Estimates for ideal, clean interfaces

At the ML-predicted r2SCAN+rVV10 level, TiN(100) [Fm-3m] on a GaS(0001) [P6_3/mmc] substrate (remark: this method failed a lab check: work of separation) shows a W_sep of 0.7 J/m2.

According to ML-predicted r2SCAN+rVV10, W(111) [Im-3m] on an YMg(111) [Pm-3m] substrate has a W_sep of 3.49 J/m2.

According to ML-predicted r2SCAN+rVV10, R-3c TeO3(01-12) on P21/c TaON(100) has a W_sep of 2.51 J/m2.

According to ML-predicted r2SCAN+rVV10, Nb3Pt(111) [Pm-3n] on a SrMg2N2(0001) [P-3m1] substrate (remark: this method failed a lab check: work of separation) has a W_sep of 3.07 J/m2.

According to ML-predicted r2SCAN+rVV10, I41/amd Mo2N(001) on Fm-3m Rh(110) has a W_sep of 4.02 J/m2.

At the ML-predicted r2SCAN+rVV10 level, Cu(111) [Fm-3m] on a MgPSe3(0001) [R-3] substrate (remark: this method failed a lab check: work of separation) shows a W_sep of 0.5 J/m2.

At the ML-predicted r2SCAN+rVV10 level, LuS(100) [Fm-3m] on an Ir(100) [Fm-3m] substrate shows a W_sep of 3.91 J/m2.

According to ML-predicted r2SCAN+rVV10, CuAu3(111) [Pm-3m] on a TiSi2(010) [Fddd] substrate has a W_sep of 2.81 J/m2.

According to ML-predicted r2SCAN+rVV10, Hf3Te2(001) [I4/mmm] on an Al2O3(11-23) [R-3c] substrate (remark: this method failed a lab check: work of separation) has a W_sep of 0.51 J/m2.

At the ML-predicted r2SCAN+rVV10 level, R-3m RbDyO2(10-14) on I4mm Pb2ZrTiO6(110) [perovskite (100)] shows a W_sep of 1.45 J/m2.

According to ML-predicted r2SCAN+rVV10, P63/mmc Ta3AlC2(0001) on Pnma TcP3(100) (remark: this method failed a lab check: work of separation) has a W_sep of 4.95 J/m2.

At the ML-predicted r2SCAN+rVV10 level, P-3m1 Ag2BaS2(0001) on Fd-3m Si(110) shows a W_sep of 1.16 J/m2.

At the ML-predicted r2SCAN+rVV10 level, Fd-3m MgCu2(110) on Pna21 BeSiN2(010) (remark: this method failed a lab check: work of separation) shows a W_sep of 1.9 J/m2.

According to ML-predicted r2SCAN+rVV10, P6/mmm YB2(10-10) on Fm-3m InTe(100) has a W_sep of 1.84 J/m2.

According to ML-predicted r2SCAN+rVV10, KCl(100) [Fm-3m] on a MgH2(110) [P4_2/mnm] substrate has a W_sep of 0.28 J/m2.

At the ML-predicted r2SCAN+rVV10 level, Co2Al9(001) [P2_1/c] on a CaBr2(010) [Pnnm] substrate (remark: this method failed a lab check: work of separation) shows a W_sep of 0.41 J/m2.